| crystal | symmetry | system | method | remark | result |
|---|---|---|---|---|---|
| In(101) on top of BN(0001) (layered boron nitride structure) | - | - | ML-r2SCAN+rVV10 | this method failed a lab check | ideal work of separation 0.34 J/m^2 |
| orthorhombic AgSn$_2$P$_3$ | No. 36 | (100) slab | ML-r2SCAN+rVV10 | - | surface energy 0.61 J/m^2 |
| orthorhombic PdPt$_2$Au | No. 51 | (110) slab | ML-r2SCAN meta-GGA | - | workfunction 5.43 eV |
| Y8MgGa4Fe3Co4Ni2 | P-4m2 | - | ML-r2SCAN meta-GGA | - | ω$_p$ 1.81 eV |